Wherever a method is named below, the value is a machine-learned estimate of what it would give, not a calculation or measurement. Some random noise has been added.

ML-estimated r2SCAN interfacial segregation energy (energy at the preferred interface site, taking the semiconductor interior as zero) for the Sc2Pt (relaxed from COD 2106085)/Si(001) interface with the Ga-on-Si substitution (remark: an idealized interface): -1.6 eV.
The ML-estimated r2SCAN prediction for the bulk-to-interface transfer energy (dopant energy at the best interface site minus that in the semiconductor) of an interstitial N atom placed at the amorphous Y2O3-on-Si(001) interface (remark: an idealized interface; a learned potential made the glass) is -1.6 eV.
For a system consisting of the amorphous Sc0.9Si0.1O1.55/Ge(001) heterointerface hosting an extra Hf atom between lattice sites (remark: an idealized interface; a learned potential made the glass), the ML-estimated r2SCAN bulk-to-interface segregation energy is -6.8 eV.
According to ML-estimated r2SCAN, the energy of segregation (dopant at the optimal interface site minus dopant in the semiconductor) for the H_i defect in the interfacial region of Li/Si(111) (remark: an idealized interface) equals about -1.7 eV.
